In place of calculations or measurements, all entries below give a machine-learned model's estimate of what the named method would yield. Some random noise has been added.

Estimated HSE predicts the binding energy (neutral pair relative to its separate neutral parts, positive if bound) for one Fe atom adsorbed on the sheet and an added N atom on top of the layer side by side in ML MoS2 to be 3.06 eV.
The estimated HSE functional places the binding energy (positive if they attract) (between neutral defects) for the complex formed by vanadium on a lattice site and arsenic on a lattice site in cubic diamond (C) at 1.64 eV.
The binding energy Eb (energy released on pairing) for neutral defects obtained with estimated HSE for the vacancy-Pd pair (Va_Ge–Pd_Ge) in rutile germania is 0.6 eV.
Method: estimated HSE; property: binding energy (positive if they attract) (between neutral defects); structure: interstitial Mo next to interstitial Ti in tetragonal SrTiO3 (I4/mcm); value: 2.0 eV.
